Neural-network predictions for real and hypothetical materials

[ML-DFT-r2SCAN] rhombohedral AgTaWO6 in R3: CBM effective mass = 1.19 m0
[ML-r2SCAN, quasi-harmonic to first order] Na4Sn3F10 in P2: r²SCAN orientation-averaged coefficient of linear thermal expansion at 300 K = 26.8 ppm/°C
[ML-r2SCAN+rVV10] Ta(110) on IrO2(100) (rutile structure) (remark: this method failed a lab check): interfacial work of separation = 5.78 J m-2
[ML-r2SCAN+rVV10] β-NaFeO2-type MgSiN2 (010)/Os (0001) interface (remark: this method failed a lab check): interfacial work of separation = 2.30 J m-2
[ML-r2SCAN+rVV10 with HSE06 band edges] CdAl2Te4 in I-4, Li on Cd's site, in the growth that favours it most (remark: further charges may be stable): formation energy (E_F = E_g/2) = -0.06 eV
[ML-r2SCAN+rVV10] bilayer 1T-NbTe2 (remark: this method failed a lab check): work of adhesion = 0.394 J m-2
[an ML model of a learned potential] a-Al17Sr13.6Si6.4Mg5.5O57.4: specific mass = 3.39 g/cm^3
[ML-r2SCAN+rVV10] rhombohedral Sr2ZrGe2O8 in R-3m (remark: without LO-TO splitting): maximum zone-center phonon frequency (no LO-TO splitting) = 868 1/cm
[ML-r2SCAN+rVV10] NbO (100) covered by TiAl (001) (remark: this method failed a lab check): interfacial work of separation = 4.42 J m-2
[ML-r2SCAN+U] tetragonal CoAsO4 in I41md, 300 K: κ_L (isotopically pure) = 36 W/(m·K)
[ML-r2SCAN+rVV10 with HSE06 band edges] NaAlF4 (010)/hexagonal CuAlO2 (10-10) heterojunction: valence band offset ΔE_v (positive if lower in the substrate) = -4.37 eV
[ML-DFT-PBEsol] orthorhombic YCoSi2 in Cmcm: electron-phonon resistivity at 300 K = 22.9 μΩ·cm